Estimates, from a fitted model

TlNaS₂ displays an ML-estimated thermal conductivity κ of 0.69 W/(m K).
RbY₆Ge₆BiO₂₃ displays an ML-estimated thermal conductivity κ of 3.0 W/(m K).
PdPrRbSe₄ displays an ML-estimated thermal conductivity κ of 1.5 W/(m K).
Fe3Al5O12 (Ia-3d) displays an ML-estimated thermal conductivity κ of 2.4 W/(m K).
AgLi₃Te₂ displays an ML-estimated thermal conductivity κ of 2.4 W/(m K).
DyTiAgO4 displays an ML-estimated thermal conductivity κ of 0.78 W/(m K).
CuGa₁.₈₆Sn₀.₁₄S₄ displays an ML-estimated thermal conductivity κ of 3.3 W/(m K).
Ag₃P₃Pb₂Se₅O₉ displays an ML-estimated thermal conductivity κ of 1.3 W/(m K).
Ca4Er0.5Nd0.5B3O10 displays an ML-estimated thermal conductivity κ of 3.7 W/(m K).
Na2GeSe3 displays an ML-estimated thermal conductivity κ of 1.7 W/(m K).